README: all listed values are machine-learned estimates of what the stated method would give and should not be cited as calculations or measurements. Some random noise has been added.

Turning to Pt at an interstitial site at the boundary between SiGe (001) and a film of Yb3Ge5 (remark: an idealized interface), the surrogate r²SCAN segregation energy (dopant energy at the best interface site minus that inside the semiconductor) amounts to -3.5 eV.
For the interface segregation energy (lowest-energy interface site minus semiconductor bulk site) of the Sn_Si substitutional defect located at the Si (001)/RhGe (MnP type) boundary (remark: an idealized interface), surrogate r²SCAN yields -0.1 eV.
Surrogate r²SCAN dopant segregation energy (best interface site relative to the semiconductor interior, negative if the interface is preferred) for W at an interstitial site at the buried interface of NbGe2-covered Si (111) (remark: an idealized interface): -3.0 eV.
The surrogate r²SCAN result for the segregation energy (dopant energy at the best interface site minus that inside the semiconductor) of substitutional Sn at the BaSi/Ge (111) interface (remark: an idealized interface) is -0.6 eV.
Surrogate r²SCAN puts the best-site segregation energy (interface minus semiconductor interior) for the Ni_i defect at the junction of VSn2 and Ge (111) (remark: an idealized interface) at -1.87 eV.
Going by surrogate r²SCAN, the segregation energy (best interface site versus semiconductor bulk, negative values favour pile-up) for Sb at a site normally held by Si at the Si (111) face beneath a layer of Nb3Ga (remark: an idealized interface) should be about -0.6 eV.
If you need the best-site segregation energy for the Nb_i defect at the boundary between Ge (001) and a film of a-TiZrO4 (remark: an idealized interface; a learned potential made the glass), surrogate r²SCAN gives -2.9 eV.
As for the C_i defect at the plane of contact between a-Al0.6Nd0.4O1.5 and Si (001) (remark: an idealized interface; a learned potential made the glass), the dopant segregation energy with surrogate r²SCAN comes out at -1.87 eV.
Estimated segregation energy per atom (most stable interface position minus a position inside the semiconductor) for an interstitial C atom at the Au2Ga/Si (110) interface (remark: an idealized interface) (surrogate r²SCAN): -1.0 eV.
In surrogate r²SCAN, the interface segregation energy (referenced to the dopant inside the semiconductor, negative if the best interface site attracts it) associated with substitutional Mg at the boundary between Si (111) and a film of RhGa (remark: an idealized interface) is -3.5 eV.
Surrogate r²SCAN segregation energy (minimum dopant energy over interface sites minus its energy within the semiconductor) for TaGe2 on Si (001) with the Hf interstitial at the interface (remark: an idealized interface): -3.1 eV.
For the Mg-on-Si substitution at the interface between CaGe and Si (110) (remark: an idealized interface), the segregation energy (final minus initial energy as the dopant leaves the semiconductor interior for the best interface site) expected from surrogate r²SCAN is -2.7 eV.
